Rough figures, taken from calculations and perturbed at random

Task: estimate the approximate HSE06 result for Y on the Zr sublattice as a nearest neighbour of Y on the Zr sublattice in monoclinic ZrO2 [P21/c] (remark: the host may rearrange around Y_Zr–Y_Zr(+2); the host may rearrange around Y_Zr–Y_Zr(+1)).
Answer: CBM-referenced depth of ε(+2/+1) 5.26 eV

Task: estimate the approximate HSE06 result for a single Ge atom replacing Al with Be on the Al sublattice as its nearest neighbour in w-AlN.
Answer: transition level below conduction band (0/-2) 0.31 eV

Task: estimate the approximate HSE06 result for Si substituting for Al paired with a Zn_Al substitution in sapphire (Al2O3).
Answer: +2/+1 transition level relative to the CBM (downward) 7.61 eV

Task: estimate the approximate HSE06 result for a single Zr atom replacing Y with Zr on the Y sublattice as its nearest neighbour in bixbyite Y2O3.
Answer: energy of the -1/-2 transition below the conduction band bottom -0.09 eV

Q: What does approximate HSE06 give for O on P's site in zinc-blende InP (remark: at or just beyond a band edge in HSE06)?
A: The transition level below conduction band (0/-1) is 0.09 eV.

Q: What does approximate HSE06 give for the nearest-neighbour pair of P at a site normally held by Si and Al at a site normally held by Si in zircon-type HfSiO4 (remark: Al_Si–P_Si(-2) has rearranged away from the named sites)?
A: The distance of the 0/-2 level below the conduction band is 1.82 eV.

Task: estimate the approximate HSE06 result for Mg on Si's site next to interstitial H in beta-Si3N4.
Answer: -1/-3 thermodynamic level below the CBM 1.11 eV

Task: estimate the approximate HSE06 result for the P_Si substitutional defect paired with a vacancy left by a missing Si atom at nearest-neighbour distance in 4H-SiC (remark: P_Si–v_Si(+1) can rearrange into a lower defect; P_Si–v_Si can rearrange into a lower defect).
Answer: +1/0 thermodynamic level below the CBM 2.08 eV

Task: estimate the approximate HSE06 result for a vacant O site beside an O vacancy in hexagonal La2O3.
Answer: CBM-referenced depth of ε(+2/+1) 1.19 eV

Task: estimate the approximate HSE06 result for the Ta_Hf-Zr_Hf pair in o-HfO2 [Pca21].
Answer: transition level below conduction band (0/-1) 0.94 eV

Q: What does approximate HSE06 give for an As_Si substitution next to a vacancy on the oxygen site in α-quartz SiO2 (remark: the host may rearrange around As_Si–v_O(+1))?
A: The E_C − ε(+1/0) is 2.67 eV.

Task: estimate the approximate HSE06 result for a Se_Si substitution beside Ge replacing a Si atom in silicon.
Answer: distance of the +2/+1 level below the conduction band 0.57 eV

Task: estimate the approximate HSE06 result for an interstitial H atom and a single B atom replacing Ge on neighbouring sites in SiGe, ordered as zinc blende (the real alloy is random).
Answer: distance of the 0/-2 level below the conduction band 0.04 eV

Task: estimate the approximate HSE06 result for a complex of F on the O site and Zn substituting for Sn in rutile SnO2.
Answer: CBM-referenced depth of ε(+1/0) 2.05 eV